Rough figures, taken from calculations and perturbed at random

monoclinic HfO2, N_i defect; approximate HSE06 (remark: N_i can rearrange into a lower defect); (+/0) donor level above the valence band: 2.64 eV
alpha-quartz O2Si (space group P3_221, trigonal), B_Si-F_O pair; approximate HSE06 (remark: B_Si–F_O(-2) has rearranged away from the named sites); (0/2-) transition level above the valence band: 7.04 eV
4H-SiC (space group P63mc), C on Si's site next to interstitial N; approximate HSE06 (remark: C_Si–N_i(0) can rearrange into a lower defect; C_Si–N_i(-1) can rearrange into a lower defect; C_Si–N_i can rearrange into a lower defect); (0/-) acceptor level above the valence band: 1.97 eV